Predictions of a model fitted to DFT for known or invented materials.

Sc3Au4Zn4 (space group Immm, no. 71) by ML-DFT-r2SCAN → ħω_p 4.31 eV
Ta3PtSe8 (space group P-1, no. 2) by ML-DFT-r2SCAN → ħω_p 1.95 eV
Nb2Cu8SiMo3 (space group P42/mnm, no. 136) by ML-DFT-r2SCAN → ħω_p 3.06 eV
Ti2Ir3Mn2 (space group R-3m, no. 166) by ML-DFT-r2SCAN → ħω_p 2.84 eV